Surrogate-model predictions for materials that may not exist

ML-r2SCAN+U predicts that Cu₇Cr₈FeF₄₈ (P1̄, no. 2) has a maximum local magnetic moment of 3.68 μB.
ML-r2SCAN+rVV10 shifted to the HSE06 gap gives LiK₆Cs₅Sb₄S₁₆ (Pmna, no. 53) an absorption threshold for vertical transitions at α = 1 μm⁻¹ of 3.18 eV.
ML-r2SCAN gives Sr2Pd4Si3P (P-4m2) an elastic stiffness C66 of 28.8 GPa.
ML-r2SCAN gives W₃Mo₂O₁₀ (I4₁/amd, no. 141) a cohesion energy of 6.41 eV/atom.
ML-r2SCAN+rVV10 predicts that Y₂Rb₂SeS₃ (P3m1, no. 156) has an elastic stiffness C11 of 89 GPa.
ML-r2SCAN predicts that InZnLa₂ (Fm3̄m, no. 225) has a root mean square (RMS) electron velocity on the Fermi surface of 3.10 ×10⁵ m/s.
ML-r2SCAN predicts that In₃Ca₄ (I4/mmm, no. 139) has a reflectance trough wavelength of 447 nm.
ML-r2SCAN gives Sn₂Ga₆Zn (C2/m, no. 12) an elastic stiffness C13 of 41 GPa.